Formula; Symmetry; Theory; Remark; Result
InAs₀.₁₈₇₅P₀.₈₁₂₅–InP heterointerface (substrate: AlAs₀.₁₈₇₅Sb₀.₈₁₂₅(001)); -; ML-HSE06 + SOC; this method failed a lab check; Ev(InAs₀.₁₈₇₅P₀.₈₁₂₅) - Ev(InP) 0.06 eV
Mn₃Fe₅Ir₄Si₄; Pmm2; ML-r²SCAN; -; shear modulus 85 GPa